## Sr6CaCuO8 [C2/m, monoclinic]
ML-DFT-r2SCAN results
mean lattice thermal conductivity with one isotope of each element at 300 K by the Boltzmann equation in r2SCAN: 4.1 W/(m K)

## Ca2SnGeTe4 [Cm, monoclinic], at 300 K
ML-DFT-r2SCAN results
isotopically pure lattice thermal conductivity: 1.24 W/(m K)

## Sr7Ag2Al6F34 [C2/m], at 300 K
ML-DFT-r2SCAN results
isotopically pure lattice thermal conductivity: 1.05 W/(m K)

## ordered Ca3Sb1.5P0.5 [P21/c, monoclinic]
ML-r2SCAN+rVV10 results
mean lattice thermal conductivity with one isotope of each element at 300 K by the Boltzmann equation in r2SCAN: 0.89 W/(m K)

## Rh12TeO20 [I23, cubic], at 300 K
ML-r2SCAN+U results
isotopically pure lattice thermal conductivity: 11.8 W/(m K)

## FeSi2BiSeS2O4 [P21, monoclinic], at 300 K
ML-r2SCAN+rVV10 results
isotopically pure lattice thermal conductivity: 1.70 W/(m K)

## K2LiNpS4 [P2/m, monoclinic]
ML-r2SCAN+D4 results
mean lattice thermal conductivity with one isotope of each element at 300 K by the Boltzmann equation in r2SCAN: 1.69 W/(m K)

## HgIn4P4S [I-4, tetragonal], temperature: 300
ML-DFT-r2SCAN results
mean lattice thermal conductivity with one isotope of each element at 300 K by the Boltzmann equation in r2SCAN: 4.7 W/(m K)

## YMnO3 [P63cm, hexagonal], at 300 K
ML-r2SCAN+U results
isotopically pure lattice thermal conductivity: 10.4 W/(m K)

## La2O2Se [P63/mmc, hexagonal]
ML-DFT-r2SCAN results
mean lattice thermal conductivity with one isotope of each element at 300 K by the Boltzmann equation in r2SCAN: 9.4 W/(m K)

## Sr3Ga2As4 [C2/c, monoclinic]
ML-r2SCAN+rVV10 results
mean lattice thermal conductivity with one isotope of each element at 300 K by the Boltzmann equation in r2SCAN: 1.78 W/(m K)

## Mg2TiO4 [P-3], at 300 K
ML-DFT-r2SCAN results
isotopically pure lattice thermal conductivity: 9.9 W/(m K)

## Rb5SnP3 [C2/m]
ML-DFT-r2SCAN results
mean lattice thermal conductivity with one isotope of each element at 300 K by the Boltzmann equation in r2SCAN: 0.42 W/(m K)

## CsDySe2 [R-3m, rhombohedral], at 300 K
ML-r2SCAN+rVV10 results
isotopically pure lattice thermal conductivity: 3.05 W/(m K)

## Ca3Zr3Sc2NiBO14 [P-1], at 300 K
ML-r2SCAN+U results
isotopically pure lattice thermal conductivity: 3.15 W/(m K)

## Sr5Cr2N6 [C2/c]
ML-DFT-r2SCAN results
mean lattice thermal conductivity with one isotope of each element at 300 K by the Boltzmann equation in r2SCAN: 2.16 W/(m K)

## CaZnSnN2 [P21/m]
ML-DFT-r2SCAN results
mean lattice thermal conductivity with one isotope of each element at 300 K by the Boltzmann equation in r2SCAN: 5.6 W/(m K)

## Y3IrO7 [Amm2, orthorhombic], at 300 K
ML-DFT-r2SCAN results
isotopically pure lattice thermal conductivity: 2.71 W/(m K)

## Ca3(SO4)3·2H2O [C2, monoclinic], at 300 K
ML-DFT-r2SCAN results
isotopically pure lattice thermal conductivity: 1.60 W/(m K)

## YAgS2 [P212121, orthorhombic], at 300 K
ML-DFT-r2SCAN results
isotopically pure lattice thermal conductivity: 0.98 W/(m K)

## Ca2GaPO6 [P-1, triclinic], at 300 K
ML-DFT-r2SCAN results
isotopically pure lattice thermal conductivity: 3.5 W/(m K)

## Rb2CoO2 [P21/c], at 300 K
ML-r2SCAN+U results
isotopically pure lattice thermal conductivity: 0.84 W/(m K)

## CeTh3O8 [I-43m, cubic], at 300 K
ML-DFT-r2SCAN results
isotopically pure lattice thermal conductivity: 6.7 W/(m K)

## RbCuPtS3 [P-31m, trigonal], temperature: 300
ML-r2SCAN+rVV10 results
mean lattice thermal conductivity with one isotope of each element at 300 K by the Boltzmann equation in r2SCAN: 4.1 W/(m K)

## Sb6H15C4Se8N3O15 [P-1, triclinic], at 300 K
ML-r2SCAN+rVV10 results
isotopically pure lattice thermal conductivity: 0.95 W/(m K)

## ordered Mg3As1.5P0.5 [P42/nmc, tetragonal]
ML-r2SCAN+rVV10 results
mean lattice thermal conductivity with one isotope of each element at 300 K by the Boltzmann equation in r2SCAN: 3.8 W/(m K)

## SrBiS2I [Cmcm, orthorhombic], at 300 K
ML-DFT-r2SCAN results
isotopically pure lattice thermal conductivity: 1.24 W/(m K)

## Ca2Sn2As3P [C2, monoclinic], temperature: 300
ML-DFT-r2SCAN results
mean lattice thermal conductivity with one isotope of each element at 300 K by the Boltzmann equation in r2SCAN: 1.09 W/(m K)

## Zn3Te2Se [Cc, monoclinic], at 300 K
ML-r2SCAN+rVV10 results
isotopically pure lattice thermal conductivity: 11.7 W/(m K)

## K2Pt3Se4 [Fmmm]
ML-r2SCAN+rVV10 results
mean lattice thermal conductivity with one isotope of each element at 300 K by the Boltzmann equation in r2SCAN: 1.60 W/(m K)

## Ba2SnGeSe2S4 [P2], at 300 K
ML-r2SCAN+rVV10 results
isotopically pure lattice thermal conductivity: 0.95 W/(m K)

## SrTiGeS5 [P21/c, monoclinic], at 300 K
ML-DFT-r2SCAN results
isotopically pure lattice thermal conductivity: 1.31 W/(m K)